Estimated by a model fitted to DFT

cubic LaPt2 (111) grown on cubic ZrO2 (111) | surrogate r2SCAN+rVV10 (remark: this method failed a lab check: work of separation) | work of separation: 1.67 J/m2